Values estimated by a neural network for possibly hypothetical materials (not first-principles results)

We ran ML-r2SCAN+rVV10 on ZnW2Te4 [Fd-3m] and found that its phonon band centre is 142 cm⁻¹.

When Co₂Ge₃O₈ [Pmn2₁] is calculated with ML-DFT (r2SCAN), the phonon band centre is 407 cm⁻¹.

When Pt₂₀Ba₇ intermetallic [R3̄] is calculated with ML-DFT (r2SCAN), the phonon band centre is 95 cm⁻¹.

We ran ML-DFT (r2SCAN) on AgP₃Se₆ [Ccce] and found that its phonon band centre is 175 cm⁻¹.

We ran ML-DFT (r2SCAN) on Bi₄B₆O₁₅ [C2] and found that its phonon band centre is 527 cm⁻¹.

We ran ML-DFT (r2SCAN) on nickel selenide (Ni₅Se₄) [P2₁/c] and found that its phonon band centre is 176 cm⁻¹.

We ran ML-r2SCAN+rVV10 on CdSnSbP [Cc] and found that its phonon band centre is 154 cm⁻¹.

When potassium titanium selenide (K₂TiSe₃) [C2/c] is calculated with ML-r2SCAN+rVV10, the phonon band centre is 136 cm⁻¹.